crystal	theory	remark	conduction-edge offset (barrier for electrons) [eV]
a-Al₀.₇Y₀.₃O₁.₅/4H-SiC heterojunction	ML-r2SCAN with hybrid band edges	a learned potential made the glass; this method failed a lab check	0.8
a-La₀.₈Hf₀.₂O₁.₆/monolayer WS₂ heterojunction	ML-r2SCAN with hybrid band edges	a learned potential made the glass; this method failed a lab check	3.4
a-Ti₀.₆Al₀.₄O₁.₈/GaN heterojunction	ML-r2SCAN with hybrid band edges	a learned potential made the glass; this method failed a lab check	1.1
a-Ge₀.₈Hf₀.₂O₂/monolayer WSe₂ heterojunction	ML-r2SCAN with hybrid band edges	a learned potential made the glass; this method failed a lab check	0.1
a-Al₀.₆Hf₀.₄O₁.₇/InP heterojunction	ML-r2SCAN with hybrid band edges, after melting in r2SCAN	this method failed a lab check	2.9
a-As₀.₆Sc₀.₄O₂.₁/4H-SiC heterojunction	ML-r2SCAN with hybrid band edges	a learned potential made the glass; this method failed a lab check	0.9
a-Zr₀.₇Hf₀.₃O₂/4H-SiC heterojunction	ML-r2SCAN with hybrid band edges	a learned potential made the glass; this method failed a lab check	0.4
a-Dy₀.₆B₀.₄O₁.₀₉N₀.₂₇/GaN heterojunction	ML-r2SCAN with hybrid band edges	a learned potential made the glass; this method failed a lab check; 4f levels left out	2.0
a-Ga₀.₆Si₀.₄O₁.₂₄N₀.₃₁/Si heterojunction	ML-r2SCAN with hybrid band edges	a learned potential made the glass; this method failed a lab check	0.4
amorphous In0.7Hf0.3O1.65 on GaN	ML-r2SCAN with hybrid band edges	a learned potential made the glass; this method failed a lab check	-0.8
a-Nb₀.₆Hf₀.₄O₁.₄N₀.₆/InGaSb₂ heterojunction	ML-r2SCAN with hybrid band edges	a learned potential made the glass; this method failed a lab check	1.2
amorphous Ta0.9Zr0.1O2.01Si0.22 on monolayer WSe2	ML-r2SCAN with hybrid band edges	a learned potential made the glass; this method failed a lab check	0.5
a-Al₀.₇P₀.₃O₁.₈/monolayer WS₂ heterojunction	ML-r2SCAN with hybrid band edges	a learned potential made the glass; this method failed a lab check	2.2
a-Ta₀.₉Zn₀.₁O₂.₃₅/4H-SiC heterojunction	ML-r2SCAN with hybrid band edges	a learned potential made the glass; this method failed a lab check	0.4
a-La₀.₇Sc₀.₃O₁.₅/GaN heterojunction	ML-r2SCAN with hybrid band edges	a learned potential made the glass; this method failed a lab check	1.7
a-Zn₀.₆Hf₀.₄O₁.₄/GaN heterojunction	ML-r2SCAN with hybrid band edges	a learned potential made the glass; this method failed a lab check	0.7